Properties predicted by machine learning (not calculations)

With ML-r2SCAN+rVV10 with HSE06 band edges, we obtain for the β-YF3-structured YF$_3$(010)–Ca(001) interface an n-type SBH of 2.13 eV.
With ML-r2SCAN+rVV10 with HSE06 band edges, we obtain for Pb(001) on Sr-ended SrHfO3(010) (orthorhombic perovskite structure) an n-type SBH of 2.82 eV.
With ML-r2SCAN+rVV10 with HSE06 band edges, we obtain for CuAu(101) on PbWO4(001) (scheelite structure) an n-type SBH of 1.54 eV.
Calculations on Pt(001) on ZrSiO4(100) (zircon structure) with ML-r2SCAN+rVV10 with HSE06 band edges yield an n-type SBH of 2.76 eV.
Calculations on the rutile-structured ZnF$_2$(100)–CuZn(110) interface with ML-r2SCAN+rVV10 with HSE06 band edges yield an n-type SBH of 1.31 eV.
Calculations on the SiC(11$\bar{2}$0) (4H type)–Fe(110) interface with ML-r2SCAN+rVV10 with HSE06 band edges yield an n-type SBH of 1.38 eV.
With ML-r2SCAN+rVV10 with HSE06 band edges, we obtain for the GeO$_2$(110) (rutile type)–CuZn(110) interface an n-type SBH of 0.63 eV.
Calculations on the Ca-terminated orthorhombic perovskite-structured CaSnO$_3$(010)–K(110) interface with ML-r2SCAN+rVV10 with HSE06 band edges yield an n-type SBH of 0.13 eV.
With ML-r2SCAN+rVV10 with HSE06 band edges, we obtain for the rock salt-structured NaF(110)–Pd(001) interface an n-type SBH of 4.05 eV.
Calculations on Tl(0001) on B2O3(01−11) (trigonal boria structure) with ML-r2SCAN+rVV10 with HSE06 band edges yield an n-type SBH of 2.32 eV.
With ML-r2SCAN+rVV10 with HSE06 band edges, we obtain for the B-type pentoxide-structured Ta$_2$O$_5$(100)–Os(0001) interface an n-type SBH of 1.35 eV.
Calculations on the scheelite-structured PbWO$_4$(101)–Sn(100) interface with ML-r2SCAN+rVV10 with HSE06 band edges yield an n-type SBH of 1.87 eV.
With ML-r2SCAN+rVV10 with HSE06 band edges, we obtain for the SiC(10$\bar{1}$0) (4H type)–Ir(111) interface an n-type SBH of 1.94 eV.
With ML-r2SCAN+rVV10 with HSE06 band edges, we obtain for CoAl(110) on Ga2O3(010) (β-gallia structure) an n-type SBH of 0.75 eV.
Calculations on the rock salt-structured CaO(001)–Bi(0001) interface with ML-r2SCAN+rVV10 with HSE06 band edges yield an n-type SBH of 3.65 eV.
Calculations on the SrO-terminated cubic perovskite-structured SrTiO$_3$(001)–Ir(111) interface with ML-r2SCAN+rVV10 with HSE06 band edges yield an n-type SBH of 1.84 eV.